Estimated by a model fitted to DFT

Compound  Functional  Remark  Result
Fm-3m CaS(100) on P4/nmm AgLaOS(001)  estimated r²SCAN+rVV10  -  interface separation energy 1.24 J/m2
orthorhombic BaGeO3(001) covered by TaN(10-10) (P-6m2)  estimated r²SCAN+rVV10  this method failed a lab check: work of separation  interface separation energy 0.88 J/m2
tetragonal CuAlS2(110) covered by δ-ZnCl2(010)  estimated r²SCAN+rVV10  -  interface separation energy 0.71 J/m2
RuAl(110)/KCl(110)  estimated r²SCAN+rVV10  this method failed a lab check: a work of adhesion's change between two substrates  work of interfacial separation per unit area 0.48 J/m2
orthorhombic La2TiO5(100) covered by cubic GaP(110)  estimated r²SCAN+rVV10  -  interface separation energy 1.7 J/m2
cubic Ca(111) covered by orthorhombic W2C(010)  estimated r²SCAN+rVV10  -  interface separation energy 3.04 J/m2
monoclinic YTaO4(010) covered by tetragonal CoPt(100)  estimated r²SCAN+rVV10  this method failed a lab check: work of separation  interface separation energy 1.07 J/m2
I4/mmm Th2N2Te(101) on I4/mcm BaTe2(112)  estimated r²SCAN+rVV10  -  interface separation energy 0.83 J/m2